According to ML-r2SCAN meta-GGA, the (0001) facet of Ir3RuTe8 [No. 164] has a H2O adsorption energy using the regularized-restored SCAN (r²SCAN) functional of -0.38 eV.
At the ML-r2SCAN meta-GGA level, FeRh6 [C2/m] shows an elastic shear modulus of 136 GPa.
According to ML-DFT-LDA, Be3Hf3C5 [No. 160] has a bulk modulus B_0 of 239 GPa.
According to ML-r2SCAN+rVV10, AlNiGd3S7 [No. 173] has an elastic shear modulus of 37.0 GPa.
At the ML-r2SCAN meta-GGA level, the (411) facet of BiPt4Au4 [No. 139] shows a γ_surf of 1.05 J m-2.
At the ML-DFT (PBEsol) level, the (100) facet of GaMg2Li [No. 225] shows an E_vac − E_F of 3.36 eV.
According to ML-r2SCAN meta-GGA, Ru4ThAs10P2 [No. 44] has a predicted energy gap of 0.30 eV.
At the ML-r2SCAN meta-GGA level, Ru2Zn9Sc4Zr9 [No. 25] shows a bulk resistivity at room temperature of 128 uOhm cm.